crystal & space group & functional & result \\
\hline
MgY$_{2}$Te$_{4}$ & C2/m, no. 12 & ML-HSE06 & optical permittivity ε$_{opt}$ 7.50 \\
Na2SrBr2Cl2 & P-1 & ML-r²SCAN & optical permittivity ε$_{opt}$ 2.64 \\
CsBaFe3F12 & P3 & ML-HSE06 & optical permittivity ε$_{opt}$ 2.35 \\
CrMgLuS$_{4}$ & Imma, no. 74 & ML-r²SCAN & optical permittivity ε$_{opt}$ 6.04 \\
TaMg$_{2}$O$_{4}$ & P2/c, no. 13 & ML-HSE06 & optical permittivity ε$_{opt}$ 4.00 \\
ordered CdS$_{0.5}$Se$_{0.5}$ & R3m, no. 160 & ML-r2SCAN and r2SCAN+rVV10 & optical permittivity ε$_{opt}$ 6.08 \\
ReMo$_{4}$TaS$_{12}$ & P$\bar{6}$, no. 174 & ML-r²SCAN & r2SCAN-calculated ε$_{inf}$ 11.1 \\
La2Pr4O6Se3 & Fmmm & ML-r²SCAN & r2SCAN-calculated ε$_{inf}$ 5.47 \\
SrAlSiF & P3m1 & ML-r²SCAN & r2SCAN-calculated ε$_{inf}$ 8.9 \\
ZrScLaBaO$_{6}$ & P2$_{1}$/m, no. 11 & ML-LDA & optical permittivity ε$_{opt}$ 4.72 \\
HfAg$_{2}$SrO$_{4}$ & I222, no. 23 & ML-HSE06 & optical permittivity ε$_{opt}$ 4.22 \\
Al$_{3}$AsSe$_{3}$ & Cm, no. 8 & ML-HSE06 & optical permittivity ε$_{opt}$ 6.02 \\